formula; functional; remark; VBM of the first layer relative to the second layer [eV]
YScO3/K0.5Na0.5Ta0.75Nb0.25O3 heterojunction grown on GdScO3(001); an ML model of a dielectric-dependent hybrid+SOC; this method failed a lab check; 0.03
K0.5Ag0.5NbO3/LaAl0.5Y0.5O3 heterojunction grown on YAl0.25Lu0.75O3(001); an ML model of a dielectric-dependent hybrid+SOC; this method failed a lab check; 0.52